Learned estimates of DFT results for materials that may not exist.

According to ML-r2SCAN+rVV10, the Ge₂O₆Ru (101̄) surface (space group C2/m) has an ionization energy of 6.5 eV. According to ML-r2SCAN+rVV10, a-TaSiSbTe (atomic ratio Ta:Si:Sb:Te = 28:14:26:32) (remark: a learned potential made the glass) has a Young's modulus of 47 GPa. At the ML model of the study of a defect (r2SCAN, against HSE06's band edges, with one trapped carrier's self-interaction removed) level, Li on Zn's site in Ag2ZnGeS4 (space group I-4) (remark: further charges may be stable) shows a defect's formation energy in mid-gap, under the growth that favours it of 0.0 eV. At the ML-HSE06 + spin-orbit coupling level, the InₓAl₁₋ₓSb (x = 0.5625)–In₀.₈₇₅Al₀.₁₂₅As₀.₅₆₂₅Sb₀.₄₃₇₅ heterointerface, pseudomorphic on InAs(001) (remark: this method failed a lab check) shows a hole barrier from the first layer into the second of 0.3 eV. At the ML-DFT-r2SCAN level, Nb6Cr2WC12O3 (space group P63/mmc) shows a predicted band gap of 0.0 eV. According to ML-DFT-HSE06, a-Sb₃Se₇ (remark: a learned potential made the glass) has a predicted gap without tail states of 1.4 eV. At the ML-DFT-HSE06 level, AuBr₇Fr₂ (space group I4/mmm) shows a predicted band gap of 1.8 eV. According to ML-r2SCAN+rVV10, AlLa₈S₃Te₄ (space group Cmmm) has a predicted band gap of 0.0 eV. According to ML-r2SCAN+rVV10, amorphous Cu79B21 oxide (remark: a learned potential made the glass) has a formation energy of -1.4 eV/atom. According to ML-r2SCAN+rVV10, R-3m As(0001) on Fm-3m TiN(100) (remark: this method failed a lab check) has a work of separation of 0.8 J/m². According to ML-r2SCAN+rVV10, BaBi4B2As8O21 (space group C2/m) has a predicted band gap of 2.9 eV. According to ML-r2SCAN+rVV10 with HSE06 band edges, the interface between Pt (001) and Si-terminated X1 oxyorthosilicate-type La₂SiO₅ (010) has an electron barrier of 3.1 eV. According to ML-r2SCAN+rVV10, AgB₂In₃Se₈ (space group P2/m) has a predicted band gap of 0.5 eV. At the ML-DFT-r2SCAN level, the CLa₂Ni₂Re₂ (001) surface (space group C2/m) shows a work function of 2.4 eV. According to ML-DFT-r2SCAN, the (011) surface of GaHg9I9 (space group Imma) has an ionization energy of 5.8 eV. According to ML-r2SCAN+rVV10, a-AsSbTe (atomic ratio As:Sb:Te = 22:34:44) (remark: a learned potential made the glass) has a formation energy of 0.1 eV/atom.